## I-42d CuBS2(110)/R-3c Al2O3(01-12)
ML-r2SCAN+rVV10 with HSE06 band edges results
valence band step from Al2O3 to CuBS2: 3.1 eV

## Pbca PdS2(001)/I4_1/amd TiO2(101)
ML-r2SCAN+rVV10 with HSE06 band edges results
valence band step from TiO2 to PdS2: 2.9 eV

## Pna2_1 CdP2(100)/Fm-3m BaS(100)
ML-r2SCAN+rVV10 with HSE06 band edges results
valence band step from BaS to CdP2: 1.2 eV

## P-3m1 BaMg2As2(10-11)/Ima2 Sr2In2O5(100)
ML-r2SCAN+rVV10 with HSE06 band edges results
valence band step from Sr2In2O5 to BaMg2As2: 0.9 eV